Sn(HSeO3)2 (P2_1/c, No. 14) was studied in ML-r2SCAN+rVV10, where its vibrational free energy (298 K) equals 81 meV/atom.
Within ML-r2SCAN, Ta2MnBiIr2Zn2 (P-4m2, No. 115) is found to have a log moment slope with log volume of 0.94.